{"formula": "Li2CuAsSe2S2", "sg": "C2", "xc": "ML-HSE06", "estimated band gap [eV]": 1.7}
{"formula": "triclinic Ca2Fe2O10TiV", "sg": "P-1, triclinic", "xc": "ML-HSE06", "estimated band gap [eV]": 2.0}
{"formula": "cubic Cl16SiZn6", "sg": "I-43m, cubic", "xc": "ML-DD-RSH-CAM", "estimated band gap [eV]": 7.7}
{"formula": "orthorhombic F2I2Pt", "sg": "Cmmm, orthorhombic", "xc": "ML-HSE06", "estimated band gap [eV]": 0.4}
{"formula": "orthorhombic CH5BN2S", "sg": "Pnma, orthorhombic", "xc": "ML-HSE06", "estimated band gap [eV]": 5.1}
{"formula": "orthorhombic thulium sesquisulfide", "sg": "Immm, orthorhombic", "xc": "ML-HSE06", "remark": "4f levels left out", "estimated band gap [eV]": 2.6}
{"formula": "tetragonal Br4Cs2Se", "sg": "I4/mmm, tetragonal", "xc": "ML-HSE06", "estimated band gap [eV]": 3.0}
{"formula": "orthorhombic InLiMn6Se8", "sg": "Imm2, orthorhombic", "xc": "ML-HSE06", "estimated band gap [eV]": 1.8}